In place of calculations or measurements, all entries below give a machine-learned model's estimate of what the named method would yield. Some random noise has been added.

System: a film of Pb(001) on C40-type TaSi2(10-11) with 8.1 atoms of C per square nanometre at the interface (remark: not checked against measurements); functional: ML-r2SCAN; relaxed work of separation (impurity left on the energetically preferred surface): 0.3 J/m2.
Density functional theory with ML-r2SCAN+rVV10 puts the interfacial work of separation (both surfaces relaxed, impurity retained by the one that binds it more strongly) for bixbyite-type Sc2O3(110) covered first with 1.25 ML of F and then with Bi(0001) (remark: this method failed a lab check: a work of adhesion's change between two substrates) at 1.2 J/m².
The ML-r2SCAN interfacial work of separation for HfO2(210) (polar orthorhombic hafnia structure) coated with Pd(111), with N at 0.56 monolayer coverage at the boundary (remark: not checked against measurements) is 0.01 J/m2.
The interfacial work of separation (both surfaces relaxed, impurity retained by the one that binds it more strongly) obtained with ML-r2SCAN for the In(101)/fluorite-type CoSi2(110) stack with a sheet density of 1.0e15 C atoms per cm² between the layers (remark: not checked against measurements) is 0.82 J/m2.
For a layer of Mo(110) on a substrate of Co-ended FeSi-type CoSi(111) with 2.0 N atoms per square nanometre sandwiched between them (remark: this method has passed no lab check, and failed one on pairs that react), we find the ML-r2SCAN+rVV10 relaxed work of separation (impurity left on the energetically preferred surface) to be 3.78 J/m2.
